Au$_5$Pd$_{23}$Co$_{14}$Ca (I4/mmm, No. 139) | ML-DFT (r2SCAN) | intraband plasma frequency 4.68 eV